Calculated results with some random noise added

| Crystal | System | Theory | Remark | Result |
|---|---|---|---|---|
| cubic BN | C on B's site next to interstitial H | approximate HSE06 | - | depth of the +2/+1 level below the CBM 4.15 eV |
| wurtzite AlN | Y replacing an Al atom next to a vacancy on the Al site | approximate HSE06 | Y_Al–v_Al can rearrange into a lower defect | ε(-1/-2) measured down from the conduction band edge 2.73 eV |